* Ba20FeSe3ClO18 [Pnma], temperature: 300: ML-r²SCAN isotope-pure κ$_{ph}$ at T = 300 K, averaged over directions (BTE, r2SCAN) 1.11 W m-1 K-1
* Ge$_3$K$_2$NiO$_8$ [P3$_2$]: ML-r2SCAN+U modulus of rigidity 30.3 GPa
* I$\bar{4}$3m Ca$_4$Al$_6$O$_{13}$(100) covered by P6/mmm VB$_2$(10$\bar{1}$2): ML-r2SCAN+rVV10 with HSE06 band edges (remark: this method failed a lab check) n-SBH 1.20 eV
* R$\bar{3}$m BaTiF$_6$(11$\bar{2}$0) deposited on P2/c MgWO$_4$(010), fit 2: ML-r2SCAN+rVV10 with HSE06 band edges band offset VBM(BaTiF$_6$) − VBM(MgWO$_4$) -2.71 eV